At the ML-r²SCAN level, WN on AlP(001) shows an interface energy of -1.25 J/m².